Estimates, from a fitted model

ML-estimated Debye temperature Θ_D [kelvin]
AlGdMnFeNi 323
Sr3In4Co3 (#220) 210
ScReRu 319
ScCr6Ge6 499
BaCe2Zn0.99Cd0.01S5 278
HfFe2H 384
CuGe2I10 114
Tb2H6W 361
MnSrSi4O4N4 587
Nb2AuCl 232
LuGeNdO5 381
EuOs4Ga12 296
TbFe2S20 229
LaOs3.4Co0.6As12 354
Cr0.31Pt0.69Te2 195
P2AuRu2 296